According to ML-r2SCAN+rVV10, rhombohedral B(11-20)/tetragonal CaMoO4(001), fit 2 (remark: this method failed a lab check) has a work of separation W_sep of 1.83 J/m2.
According to ML-r2SCAN+rVV10, monoclinic TiS3(001)/orthorhombic GeSe(100) (remark: this method failed a lab check) has a work of separation W_sep of 0.34 J/m2.
At the ML-r2SCAN+rVV10 level, Fm-3m Pd(100) on I4/mmm Cs2HgO2(110), fit 2 (remark: this method failed a lab check) shows a work of separation W_sep of 1.02 J/m2.
At the ML-r2SCAN+rVV10 level, orthorhombic AlGaN2(110) [wurtzite (10-10)]/cubic Bi2Sn2O7(110) (remark: this method failed a lab check) shows a work of separation W_sep of 1.49 J/m2.
According to ML-r2SCAN+rVV10, monoclinic CoGe(110)/trigonal Te(10-10), fit 2 (remark: this method failed a lab check) has a work of separation W_sep of 1.81 J/m2.
According to ML-r2SCAN+rVV10, Pmn21 Ag3PS4(110) on Fm-3m PbS(100) (remark: this method failed a lab check) has a work of separation W_sep of 0.49 J/m2.
According to ML-r2SCAN+rVV10, orthorhombic Ca2GeO4(101)/monoclinic PbTi3O7(001), fit 4 (remark: this method failed a lab check) has a work of separation W_sep of 1.60 J/m2.
According to ML-r2SCAN+rVV10, InSe(0001) [P-6m2]/cubic PbTiO3(110) (remark: this method failed a lab check) has a work of separation W_sep of 0.31 J/m2.
According to ML-r2SCAN+rVV10, orthorhombic AgCd2GaS4(110)/rhombohedral SrNiF6(10-10) (remark: this method failed a lab check) has a work of separation W_sep of 0.55 J/m2.
According to ML-r2SCAN+rVV10, R-3m PtCoO2(11-20) on I41/amd YSi2(103), fit 4 (remark: this method failed a lab check) has a work of separation W_sep of 2.92 J/m2.
According to ML-r2SCAN+rVV10, P3121 Te(10-10) on Ia-3 In2O3(100) (remark: this method failed a lab check) has a work of separation W_sep of 0.95 J/m2.
At the ML-r2SCAN+rVV10 level, orthorhombic Ag5SbS4(010)/orthorhombic LaGaO3(001) (remark: this method failed a lab check) shows a work of separation W_sep of 0.87 J/m2.
At the ML-r2SCAN+rVV10 level, cubic Co(111)/orthorhombic Ta3N5(001) (remark: this method failed a lab check) shows a work of separation W_sep of 2.32 J/m2.
According to ML-r2SCAN+rVV10, cubic Ta(110)/rhombohedral KTbS2(10-11) (remark: this method failed a lab check) has a work of separation W_sep of 1.22 J/m2.
According to ML-r2SCAN+rVV10, cubic YbIn(111)/cubic SrTiO3(100), fit 2 (remark: this method failed a lab check) has a work of separation W_sep of 2.34 J/m2.
At the ML-r2SCAN+rVV10 level, tetragonal CuAl2(101)/cubic Ni(111) (remark: this method failed a lab check) shows a work of separation W_sep of 3.88 J/m2.
At the ML-r2SCAN+rVV10 level, rhombohedral CdCl2(0001)/tetragonal Ga2Te5(121) (remark: this method failed a lab check) shows a work of separation W_sep of 0.19 J/m2.
At the ML-r2SCAN+rVV10 level, Pbcn Mo2C(101) on Pnma TiSi(001) (remark: this method failed a lab check) shows a work of separation W_sep of 3.91 J/m2.
According to ML-r2SCAN+rVV10, cubic Au(110)/tetragonal YVO4(100) (remark: this method failed a lab check) has a work of separation W_sep of 0.65 J/m2.
At the ML-r2SCAN+rVV10 level, R-3c AlF3(01-12) on R-3m NaErS2(10-14) (remark: this method failed a lab check) shows a work of separation W_sep of 0.58 J/m2.
According to ML-r2SCAN+rVV10, cubic TaRuSb(110)/orthorhombic PtF4(100) (remark: this method failed a lab check) has a work of separation W_sep of 4.07 J/m2.
At the ML-r2SCAN+rVV10 level, R3m Sb2TeSe2(0001) on C2/m As2Te3(001) (remark: this method failed a lab check) shows a work of separation W_sep of 0.30 J/m2.
According to ML-r2SCAN+rVV10, cubic NaCl(100)/cubic LaMg3(111) (remark: this method failed a lab check) has a work of separation W_sep of 0.49 J/m2.
At the ML-r2SCAN+rVV10 level, orthorhombic ScAlO3(001)/cubic ZrN(100), fit 2 (remark: this method failed a lab check) shows a work of separation W_sep of 1.90 J/m2.
At the ML-r2SCAN+rVV10 level, Fm-3m BaS(100) on Pnma SrY2O4(001) (remark: this method failed a lab check) shows a work of separation W_sep of 0.74 J/m2.
According to ML-r2SCAN+rVV10, cubic LiCl(100)/monoclinic YNbO4(010) (remark: this method failed a lab check) has a work of separation W_sep of 0.78 J/m2.
According to ML-r2SCAN+rVV10, hexagonal LaGa2(0001)/rhombohedral YOF(0001) (remark: this method failed a lab check) has a work of separation W_sep of 0.65 J/m2.
According to ML-r2SCAN+rVV10, tetragonal LaCuOS(102)/cubic ZnSe(100) (remark: this method failed a lab check) has a work of separation W_sep of 0.89 J/m2.
At the ML-r2SCAN+rVV10 level, tetragonal TiSb2(101)/cubic CaSe(100) (remark: this method failed a lab check) shows a work of separation W_sep of 0.56 J/m2.
According to ML-r2SCAN+rVV10, cubic Pt(110)/cubic K(100) (remark: this method failed a lab check) has a work of separation W_sep of 1.97 J/m2.
According to ML-r2SCAN+rVV10, cubic LaMg(110)/tetragonal HfGeO4(112) (remark: this method failed a lab check) has a work of separation W_sep of 3.01 J/m2.
At the ML-r2SCAN+rVV10 level, cubic Co(100)/cubic CdF2(110), fit 2 (remark: this method failed a lab check) shows a work of separation W_sep of 1.35 J/m2.